ML estimates for materials that may not exist

## CaAl2O4 [P21/m]
ML-DFT-HSE06 results
electronic polarisability: 7.2 Å³ per formula unit

## Ba₄V₂O₉ [P3̄c1, trigonal]
ML-DFT-HSE06 results
electronic polarisability: 29.9 Å³ per formula unit

## CaPbSe₂ [P4/mmm, tetragonal]
ML-r²SCAN+rVV10 and HSE06 results
electronic polarisability: 20.0 Å³ per formula unit

## Sr₅SnSe₆ [C2/m, monoclinic]
ML-r²SCAN and r²SCAN+rVV10 results
electronic polarisability: 52.9 Å³ per formula unit